About these data: all values are estimated by a machine-learned model of the named method and are neither calculated nor measured. Some random noise has been added.

For interstitial Mn next to interstitial Zr in wurtzite ZnO (P63mc), we find the estimated HSE06 E_bind (positive = bound) for neutral pair from neutral constituents to be 1.1 eV.
Property: relaxed work of adhesion; system: the Ta(110)/wurtzite-structured BeO(11-20) interface after the addition of a sheet density of 9.0e14 P atoms per cm² (remark: this method failed a lab check: a work of adhesion's change between two substrates); estimated r²SCAN+rVV10 value: 0.5 J m⁻².
If you need the pairing energy (neutral defects, positive means attraction) for In incorporated on the Si sublattice complexed with N at an interstitial site in hafnon (hafnium(IV) silicate), estimated HSE06 gives 1.8 eV.
The entry for a single Sc adatom paired with an extra Zn atom on the monolayer at nearest-neighbour distance in single-layer WS2 records the estimated HSE06 neutral-pair binding energy as 1.59 eV.
This section concerns a complex of substitutional Te on the N site and a vacant Al site (Te_N–Va_Al) in wurtzite AlN, whose association energy (neutral defects, isolated defects minus complex) in estimated HSE06 is 7.85 eV.
Q: What is the estimated r2SCAN relaxed separation energy per unit area for Ir(001) on lithium niobate-structured LiTaO3(10-10) with B at an areal density of 11.4 nm^-2 between them (remark: not checked against measurements)? A: about 1.69 J m⁻².
With estimated r2SCAN, the segregation energy per dopant atom for Be on a host lattice site at an interface site in the LaSe/Si(111) stack (remark: an idealized interface) is -1.7 eV.
The estimated HSE06 number for the full dissociation energy (cost of separating the cluster into a vacancy and individual dopants, all neutral) of a complex of one vacancy and four Te on adjoining lattice sites in Si (silicon) is about 11.0 eV.
As for interstitial Cr where HfGe meets SiGe(100) (remark: an idealized interface), the segregation energy per dopant atom with estimated r2SCAN comes out at -2.2 eV.
